La32Te3Se21N16 [P1] / ML-r2SCAN / electronic permittivity: 7.14
orthorhombic OsGaAl [Fdd2] / ML-HSEsol / electronic permittivity: 18.1
orthorhombic Al4SnO7 [Pmn2_1] / ML-r2SCAN / electronic permittivity by r2SCAN: 3.03
monoclinic K2Hg3I8·H2O [Cm] / ML-HSE06 / electronic permittivity: 4.16